crystalline TcTiN2/a-HfO2 interface, interfacial oxygen 7 nm⁻²
functional: ML-r2SCAN meta-GGA
remark: a learned potential made the glass
unrelaxed work of separation: 4.04 J m-2

rhombohedral silver aluminate (No. 166)
functional: ML-r2SCAN meta-GGA
total (electronic + ionic) dielectric constant: 9.8